{"compound": "amorphous SiO₂/HfO₂ gate stack with 75% Tc–25% Mg oxide dipole layer", "method": "ML-DFT-r2SCAN", "remark": "a learned potential made the glass; this method failed a lab check; the HfO2 is largely crystalline", "change in threshold voltage [V]": -0.256}
{"compound": "InAlSi2S6", "space_group": "I4/mcm", "method": "ML-DFT-r2SCAN", "E_f [eV per atom]": -0.81}
{"compound": "PbF₂(110) (fluorite structure)/RuAl(110) interface", "method": "ML-r²SCAN+rVV10 with HSE06 band edges", "Schottky barrier height for electrons [eV]": 2.30}
{"compound": "SnSi23Se48", "space_group": "C2", "method": "ML-DFT-r2SCAN", "K_0 [GPa]": 14.2}
{"compound": "amorphous SiO₂/HfO₂ gate stack with 75% Ag–25% Nb oxide dipole layer", "method": "ML-DFT-r2SCAN", "remark": "a learned potential made the glass; this method failed a lab check; the HfO2 is largely crystalline", "change in threshold voltage [V]": -0.860}
{"compound": "BeO(101̄0) (P6₃mc)/Ru(0001) (P6₃/mmc) stack", "method": "ML-r²SCAN+rVV10", "remark": "this method failed a lab check", "ideal work of separation (W_sep) [J/m^2]": 1.35}
{"compound": "Ge₃Ni₂Tl", "space_group": "C2, No. 5", "method": "ML-r²SCAN+rVV10", "E_f [eV per atom]": -0.06}
{"compound": "Al₅CuZr", "space_group": "P4/mmm, No. 123", "method": "ML-DFT-r2SCAN", "estimated E_gap [eV]": 0.00}
{"compound": "AlLu/amorphous HfO₂ gate stack", "method": "ML-DFT-r2SCAN", "remark": "a learned potential made the glass", "unrelaxed work of separation [J/m^2]": 3.29}
{"compound": "La₆Sb₂Se₃Te", "space_group": "C2/m, No. 12", "method": "ML-r²SCAN+rVV10", "E_f [eV per atom]": -1.96}
{"compound": "amorphous Al₀.₇₄Ta₀.₂₆O₁.₁₁₂N₀.₄₃₂", "method": "ML-r²SCAN with HSE06's shift", "remark": "a learned potential made the glass; this method failed a lab check", "estimated band gap energy by the Tauc method [eV]": 4.00}
{"compound": "Ca8LuSc7SbPSe12S8Br2", "space_group": "P1", "method": "ML-G0W0 with spin-orbit coupling", "estimated E_gap [eV]": 2.02}
{"compound": "amorphous 35.1Nb₂O₅·64.9HfO₂", "method": "ML-r²SCAN with HSE06's shift", "remark": "a learned potential made the glass; this method failed a lab check", "estimated band gap energy by the Tauc method [eV]": 4.29}
{"compound": "P₂Pd₄Tm", "space_group": "P4₂/mnm, No. 136", "method": "ML-DFT-r2SCAN", "intrinsic resistivity at 300 K [μΩ cm]": 53}
{"compound": "La6Ru2Pd", "space_group": "C2/m", "system": "(100) surface", "method": "ML-DFT-r2SCAN", "electron work function [eV]": 2.64}
{"compound": "EuSi₂/InAlAs₂(001)", "method": "ML-r²SCAN with HSE06 band edges", "remark": "this method failed a lab check", "Schottky barrier height for electrons [eV]": 0.34}
{"compound": "AgHf₆Ni", "space_group": "Pm3̄, No. 200", "system": "(100) surface", "method": "ML-RPBE", "S adsorption energy (RPBE) [eV]": -3.46}
{"compound": "SrCrAl5", "space_group": "P4/mmm", "method": "ML-DFT-r2SCAN", "ω_p [eV]": 4.04}
{"compound": "amorphous 95.3SiO₂·4.7Y₂O₃", "method": "an ML model of a learned potential", "ρ_mass [g cm⁻³]": 2.41}
{"compound": "B₂O₃(011̄1) (trigonal boria structure)/Pb(111) interface", "method": "ML-r²SCAN+rVV10 with HSE06 band edges", "Schottky barrier height for electrons [eV]": 2.64}
{"compound": "amorphous 29Al₂O₃·49SiO₂·21.9MgO", "method": "an ML model of a learned potential", "ρ_mass [g cm⁻³]": 2.60}
{"compound": "RuO₂(100) (P4₂/mnm)/LiI(100) (Fm3̄m)", "method": "ML-r²SCAN+rVV10 with HSE06 band edges", "remark": "this method failed a lab check", "Schottky barrier height for electrons [eV]": 3.95}
{"compound": "Li2Tl2Se3S", "space_group": "C2", "method": "ML-r²SCAN+rVV10", "K_0 [GPa]": 32.8}
{"compound": "AsNiO₄Sb", "space_group": "Pmc2₁, No. 26", "method": "ML-r²SCAN+U+rVV10", "conduction-band effective mass [m₀]": 1.18}